Approximate values from a learned model for known or invented materials (not simulated directly):

When a sulfur-on-iron antisite in CaFe2S4 in Fddd is calculated with ML-HSE06 (remark: further charges may be stable), the ε(+/0) − Ev is 0.92 eV.